Predictions of a model fitted to DFT for materials that may not exist (not calculations)

With ML-r2SCAN, we obtain for tetragonal EuInSbRh6Pb (P4/mmm) a bulk modulus of 146 GPa.

Calculations on cubic Sr2Hg2W2O7 (Pm-3m) with ML-r2SCAN yield a bulk modulus of 147 GPa.